The ML-estimated transverse sound velocity of K1 Mg4 P3 (P4/mmm) is generally given as 2.95 km/s.